crystal	symmetry	method	magnetic moment [μB per atom]
InPa3Hf8	R-3m	ML-r2SCAN+rVV10	0.000